Machine-learning estimates for known or invented materials (not simulated directly)

| Compound | Symmetry | Theory | Result |
|---|---|---|---|
| Sr2InO3I | P4/nmm | ML-r2SCAN + SOC | E_g (r2SCAN+SOC) 2.42 eV |
| Pt9Y2Sb | P4/mmm | ML-DFT (r2SCAN) | volume-normalised absorption cross-section of a small spherical particle in water over 700–1350 nm 3.78 μm²/μm³ |